Values estimated by a neural network for real and hypothetical materials.

According to ML-RPBE, the (012) surface of Ni3YSi4 (space group P21/m) has an adsorption energy of S by RPBE of -1.65 eV.
According to ML-r²SCAN, a (110)-oriented garnet-type Tm2Ca3Ge3O12 surface has an adsorption energy of H2O by r2SCAN of -1.47 eV.
According to ML-RPBE, the (10-13) surface of Be2PtSi (space group P63/mmc) has an adsorption energy of H by RPBE of -0.31 eV.
At the ML-r²SCAN level, the (0001) surface of Ba6Sr4NbBi3O20 (space group R-3) shows an adsorption energy of F by r2SCAN of 0.46 eV.
At the ML-RPBE level, a (10-10)-oriented GeBi surface (space group P63/mmc) shows an adsorption energy of N by RPBE of 1.37 eV.
According to ML-r²SCAN, a (001)-oriented La3As2S surface (space group Immm) has an adsorption energy of F by r2SCAN of -2.24 eV.
At the ML-BEEF-vdW, on RPBE's structures level, the (11-20) surface of CaGe(LuO3)2 (space group R-3) shows an adsorption energy of H by BEEF-vdW of 0.07 eV.
At the ML-RPBE level, a (11-1)-oriented Ti7SnO16 surface (space group P2/m) shows an adsorption energy of OH by RPBE of 1.75 eV.